Estimates for ideal, clean interfaces

With ML-estimated r2SCAN+rVV10, we obtain for the cubic CoAl(110)/hexagonal MoN(11-20) interface a work of interfacial separation of 3.29 J m⁻². Calculations on Fm-3m Al(111) on Fd-3m YNi2(110) with ML-estimated r2SCAN+rVV10 yield a work of interfacial separation of 3.65 J m⁻². Calculations on the tetragonal Ni2B(101)/cubic Cu(100) interface with ML-estimated r2SCAN+rVV10 yield a work of interfacial separation of 3.9 J m⁻². Calculations on the cubic NaCl(100)/trigonal CaZn2P2(10-11) interface with ML-estimated r2SCAN+rVV10 yield a work of interfacial separation of 0.48 J m⁻². With ML-estimated r2SCAN+rVV10, we obtain for the monoclinic Sr2Ru3O10(100)/orthorhombic YGe(001) interface a work of interfacial separation of 2.97 J m⁻². With ML-estimated r2SCAN+rVV10, we obtain for P-3m1 CaZn2As2(10-11) on P63mc PbI2(0001) a work of interfacial separation of 0.25 J m⁻². With ML-estimated r2SCAN+rVV10, we obtain for the hexagonal Nb2GaC(10-10)/orthorhombic BaAg2(011) interface a work of interfacial separation of 1.23 J m⁻². Calculations on the rhombohedral CuInO2(01-12)/tetragonal ScVO4(100) interface with ML-estimated r2SCAN+rVV10 yield a work of interfacial separation of 1.05 J m⁻². Calculations on the cubic Si(100)/rhombohedral KLuS2(10-11) interface with ML-estimated r2SCAN+rVV10 yield a work of interfacial separation of 1.04 J m⁻². With ML-estimated r2SCAN+rVV10, we obtain for the hexagonal Tm(0001)/hexagonal Ti2GaC(0001) interface a work of interfacial separation of 3.43 J m⁻². With ML-estimated r2SCAN+rVV10, we obtain for the cubic LuS(100)/orthorhombic NiSi(111) interface a work of interfacial separation of 2.43 J m⁻². With ML-estimated r2SCAN+rVV10, we obtain for the cubic Ta(110)/orthorhombic Nb2C(100) interface a work of interfacial separation of 3.84 J m⁻². With ML-estimated r2SCAN+rVV10, we obtain for the tetragonal Mo3B2(100)/monoclinic Nb6C5(021) interface a work of interfacial separation of 4.44 J m⁻². Calculations on the tetragonal Zr2Ni(110)/orthorhombic W2C(010) interface with ML-estimated r2SCAN+rVV10 yield a work of interfacial separation of 5.05 J m⁻². With ML-estimated r2SCAN+rVV10, we obtain for the orthorhombic TlAgTe(001)/trigonal BaMg2Sb2(10-11) interface a work of interfacial separation of 0.67 J m⁻². Calculations on the hexagonal Tm(10-10)/cubic YZn(110) interface with ML-estimated r2SCAN+rVV10 yield a work of interfacial separation of 2.18 J m⁻². With ML-estimated r2SCAN+rVV10, we obtain for the Li2SiO3(100)–Re(0001) interface (remark: this method failed a lab check: a work of adhesion's change between two substrates) a work of separation (WoS) of 0.53 J m⁻². With ML-estimated r2SCAN+rVV10, we obtain for Fm-3m ZrN(100) on P4/mmm TiAlN2(001) [rock salt (100)] a work of interfacial separation of 1.57 J m⁻². Calculations on F-43m GaN(110) on R-3m CdCN2(01-12) with ML-estimated r2SCAN+rVV10 yield a work of interfacial separation of 0.89 J m⁻². Calculations on the tetragonal Ta2B(211)/cubic LiI(100) interface with ML-estimated r2SCAN+rVV10 (remark: this method failed a lab check: work of separation) yield a work of interfacial separation of 0.84 J m⁻². With ML-estimated r2SCAN+rVV10, we obtain for the MoB2(10−14)–TiN(001) interface (remark: this method has passed no lab check, and failed one on pairs that react) a work of separation (WoS) of 2.09 J m⁻². With ML-estimated r2SCAN+rVV10, we obtain for Rh(001) on HfSiO4(101) (zircon structure) (remark: this method failed a lab check: a work of adhesion's change between two substrates) a work of separation (WoS) of 1.82 J m⁻². Calculations on the orthorhombic CrB(010)/cubic RbMnF3(100) interface with ML-estimated r2SCAN+rVV10 (remark: this method failed a lab check: work of separation) yield a work of interfacial separation of 2.1 J m⁻². Calculations on I4/mmm Hf3Te2(001) on P4/mmm MnAl(201) with ML-estimated r2SCAN+rVV10 yield a work of interfacial separation of 0.8 J m⁻².